Properties predicted by machine learning for materials that may not exist (not calculations):

crystal, space group, theory, E_form [eV/atom]
Hf14Al2Cu7Ge15, P6/mmm, ML-r2SCAN meta-GGA, -0.55